Predictions of a model fitted to DFT for known or invented materials (not simulated directly)

formula & symmetry & case & method & ionization potential [eV] \\
\hline
Sc$_2$(CN$_2$)$_3$ & C2/m & (10-1) face & ML-r2SCAN+rVV10 & 6.15 \\
CaRhIO$_6$ & P-31c & (11-22) face & ML-r2SCAN & 5.51 \\
Gd$_3$LuV$_{12}$O$_{36}$ & Cm & (001) face & ML-r2SCAN & 7.86 \\
CuIn2Ga2Sb2PTe2 & I-4m2 & (001) surface & ML-r2SCAN+rVV10 & 5.15 \\
Sr$_5$Sb$_2$O$_2$ & Ima2 & (100) face & ML-r2SCAN & 2.22 \\
C$_6$H$_{15}$N$_3$O$_7$ & C2/c & (11-1) face & ML-r2SCAN+U & 6.26 \\
RaCuO$_2$ & P4/mmm & (113) face & ML-r2SCAN & 3.56 \\
LaAlN$_2$ & P2$_1$/c & (100) face & ML-r2SCAN & 2.44 \\
GeS & Pnma & (101) face & ML-r2SCAN+D4 & 5.20 \\
Cs$_2$Se & R-3m & (0001) face & ML-r2SCAN+rVV10 & 2.31 \\
LiNiSnO4 & Imma & (001) surface & ML-r2SCAN+U & 6.13 \\
LiSn$_2$IO$_6$ & Pa-3 & (110) face & ML-r2SCAN & 6.31 \\